Surrogate-model predictions

ML-estimated r2SCAN+rVV10 gives Na2HgO2(001) (I4/mmm) on top of BaS3(001) (P-42_1m) an ideal work of separation (W_sep) of 0.2 J m-2.
ML-estimated r2SCAN+rVV10 predicts that TmMg(110) (Pm-3m) on top of FeSi(110) (P2_13) (remark: this method failed a lab check: work of separation) has an ideal work of separation (W_sep) of 3.36 J m-2.